Output of a DFT surrogate for possibly hypothetical materials.

Within ML-r2SCAN, monoclinic Mn<sub>9</sub>VCo<sub>21</sub>Ir (space group C2, No. 5) is found to have an elastic tensor component C<sub>12</sub> of 126 GPa.
Within ML-r2SCAN, tetragonal Sc<sub>2</sub>HfRu<sub>5</sub>B<sub>2</sub> (space group P4/mbm, No. 127) is found to have an average interband contribution to Im(ε) in the 800–2500 nm range of 39.0.